Estimated by a model fitted to DFT

TiSi2(111) [Fddd]/ZrGe2(001) [Cmcm] stack by estimated r²SCAN+rVV10 => interfacial work of separation 1.85 J/m²
Pm-3m HoHg(100) on Fd-3m ScNi2(100) by estimated r²SCAN+rVV10 => interfacial work of separation 3.22 J/m²
Ti2N(110) [P4_2/mnm]/Zr(0001) [P6_3/mmc] stack by estimated r²SCAN+rVV10 => interfacial work of separation 3.57 J/m²
Mg(0001) [P6_3/mmc]/HgPo(100) [Fm-3m] stack by estimated r²SCAN+rVV10 => interfacial work of separation 1.24 J/m²
P21/m ZrTe3(001) on Pm-3m ScPt(110) by estimated r²SCAN+rVV10 => interfacial work of separation 1.25 J/m²
Cs2HgO2(001) [I4/mmm]/LaBO3(101) [Pnma] stack by estimated r²SCAN+rVV10 => interfacial work of separation 0.55 J/m²
Ta(110) in contact with NbO(110) by estimated r²SCAN+rVV10 (remark: this method has passed no lab check, and failed one on pairs that react) => interfacial work of separation 3.89 J/m²
Mg(10-11) [P6_3/mmc]/BaGeO3(001) [P2_12_12_1] stack by estimated r²SCAN+rVV10 (remark: this method failed a lab check: work of separation) => interfacial work of separation 0.81 J/m²
Au(110) [Fm-3m]/Ru2Si(100) [Pnma] stack by estimated r²SCAN+rVV10 => interfacial work of separation 3.28 J/m²
NiAs(10-11) [P6_3/mmc]/ZrPtGe(001) [Pnma] stack by estimated r²SCAN+rVV10 => interfacial work of separation 2.71 J/m²
K(110) [Im-3m]/LiZn(110) [Fd-3m] stack by estimated r²SCAN+rVV10 => interfacial work of separation 0.73 J/m²
Pm-3m YAg(110) on Fd-3m YPt2(110) by estimated r²SCAN+rVV10 => interfacial work of separation 3.04 J/m²
I4/mcm V5Si3(110) on Fm-3m GeTe(110) by estimated r²SCAN+rVV10 (remark: this method failed a lab check: work of separation) => interfacial work of separation 2.57 J/m²
Cr5B3(001) [I4/mcm]/TiGa3(001) [I4/mmm] stack by estimated r²SCAN+rVV10 => interfacial work of separation 5.54 J/m²
Pm-3m LaPd3(100) on Fm-3m PbSe(100) by estimated r²SCAN+rVV10 (remark: this method failed a lab check: work of separation) => interfacial work of separation 1.71 J/m²
P63/mmc Hf(10-11) on Fd-3m Ge(100) by estimated r²SCAN+rVV10 (remark: this method failed a lab check: work of separation) => interfacial work of separation 2.84 J/m²
Fm-3m Au(110) on I-42d MgSiAs2(001) by estimated r²SCAN+rVV10 (remark: this method failed a lab check: work of separation) => interfacial work of separation 1.97 J/m²
Fm-3m Th(100) on Pm-3n V3Si(100) by estimated r²SCAN+rVV10 => interfacial work of separation 3.2 J/m²
La(111) in contact with Ti-terminated Ti2SnC(0001) by estimated r²SCAN+rVV10 (remark: this method has passed no lab check, and failed one on pairs that react) => interfacial work of separation 2.68 J/m²
Ti5Te4(110) [I4/m]/VB2(10-12) [P6/mmm] stack by estimated r²SCAN+rVV10 => interfacial work of separation 1.9 J/m²
Ni2In3(01-11) [P-3m1]/BaTe2(112) [I4/mcm] stack by estimated r²SCAN+rVV10 (remark: this method failed a lab check: work of separation) => interfacial work of separation 0.89 J/m²
Fe3Si(110) [Fm-3m]/IrO2(100) [P4_2/mnm] stack by estimated r²SCAN+rVV10 => interfacial work of separation 3.74 J/m²
TiSi2(010) [Fddd]/YPd3(100) [Pm-3m] stack by estimated r²SCAN+rVV10 => interfacial work of separation 3.59 J/m²
Ag(100) [Fm-3m]/Ti3Al(10-10) [P6_3/mmc] stack by estimated r²SCAN+rVV10 => interfacial work of separation 2.92 J/m²